Al6Ge41Te53 glass (at.%) by ML-r2SCAN with HSE06's shift (remark: a learned potential made the glass; this method failed a lab check) -> predicted Tauc gap 0.45 eV
(Ta2O5)0.426(WO3)0.31(Al2O3)0.124(TiO2)0.14 glass by ML-r2SCAN with HSE06's shift (remark: a learned potential made the glass; this method failed a lab check) -> predicted Tauc gap 4.27 eV
(Ta2O5)0.307(SiO2)0.34(TiO2)0.353 glass by ML-r2SCAN with HSE06's shift (remark: a learned potential made the glass; this method failed a lab check) -> predicted Tauc gap 4.48 eV
(SiO2)0.757(B2O3)0.13(TeO2)0.113 glass by ML-r2SCAN with HSE06's shift (remark: a learned potential made the glass; this method failed a lab check) -> predicted Tauc gap 5.21 eV
amorphous Mo64Zr29Al7 oxide by ML-r2SCAN with HSE06's shift (remark: a learned potential made the glass; this method failed a lab check) -> predicted Tauc gap 4.05 eV
Si0.54In0.46O1.118N0.435 glass by ML-r2SCAN with HSE06's shift (remark: a learned potential made the glass; this method failed a lab check) -> predicted Tauc gap 3.22 eV
amorphous Si49Al26Hf25 oxynitride with 50% N by ML-r2SCAN with HSE06's shift (remark: a learned potential made the glass; this method failed a lab check) -> predicted Tauc gap 4.13 eV
(ZrO2)0.59(GeO2)0.41 glass by ML-r2SCAN with HSE06's shift (remark: a learned potential made the glass; this method failed a lab check) -> predicted Tauc gap 5.16 eV